Rough figures, taken from calculations and perturbed at random.

For the free energy of solute segregation to grain boundaries for Ru-doped Ti at 400 K, the approximate r2SCAN value is -0.87 eV.
Within approximate HSE06, the ΔE_seg (Al0.25Ga0.75N bulk → interface) for C in place of N at the interface of Al0.25Ga0.75N on GaN(0001) (2.85×10¹⁴ per cm²) comes to -0.4 eV.
We report the approximate r2SCAN lowest calculated energy vs. the NN pair (charge -3, separation 4.24 Å) for a complex of C replacing O and Ga replacing Hf in ordered Hf0.5Zr0.5O2 (Pc, no. 7, ordered mixed crystal) as about 0.3 eV.
Note on a complex of Na replacing Ca and a F monovacancy in fluorite calcium fluoride: (0/-1) charge transition level below the CBM with approximate HSE06 is about 1.10 eV.
In the case of the tetragonal HfH2(101)/tetragonal SrS2(112) interface (remark: this method failed a lab check: a barrier's change between two metals on one substrate), the p-type SBH from approximate r2SCAN+rVV10 with HSE06 band edges is 1.5 eV.
The approximate r2SCAN prediction for the migration barrier in all three dimensions of diffusion of Nb-site Zn via Nb vacancies in bcc niobium metal is 0.3 eV.
For reference, the approximate HSE06 energy change on moving the impurity from bulk germanium to the interface for the Ge/Si(110) heterostructure with an interfacial Ge or Si atom replaced by Sn (1.59·10¹⁴ at./cm²) is -0.1 eV.
Result for Zn0.9375Mg0.0625S0.0625Se0.9375/ZnS0.3125Se0.1875Te0.5 on GaAs(001), approximate HSE06+SOC level, barrier height for electrons going from Zn0.9375Mg0.0625S0.0625Se0.9375 to ZnS0.3125Se0.1875Te0.5: 0.48 eV.
Based on approximate r2SCAN, the activation barrier for 3D migration (upper bound) for diffusion of O-site C via O vacancies in β-gallium(III) oxide (neutral charge state) is estimated at 3.10 eV.
The approximate r2SCAN with HSE06 band edges number for the p-type SBH of α-FeSi2 on 6H-SiC(0001) (remark: this method failed its lab check) is 1.8 eV.
In the case of F on O's site next to a vacancy of O in hexagonal La2O3 (P-3m1), the lowest calculated energy vs. the NN pair (charge +3, separation 4.56 Å) from approximate r2SCAN is -0.16 eV.
For a GeBi2Te4/SnSe2 heterobilayer, the barrier height for electrons going from SnSe2 to GeBi2Te4 at the approximate r2SCAN+rVV10 with HSE06 band edges level of theory is about 0.29 eV.
For the binding energy (neutral pair from neutral constituents, positive if bound) for a complex of F replacing O and Ga replacing Al in alpha-aluminum oxide (R-3c, no. 167), the approximate HSE06 value is about 1.20 eV.
The approximate r2SCAN result for the solute–vacancy pair binding energy (negative = repulsive) of diffusion of Al-site Si via Al vacancies in fcc aluminum is 0.10 eV.
The approximate r2SCAN (Ansatz, unrelaxed) value of the ΔΦ_Bn for a-Ti0.33Si0.67/Si (contact sample 4, dopant: P_Si, plane 3, site 1, NN: 4 Si) is -0.90 eV.
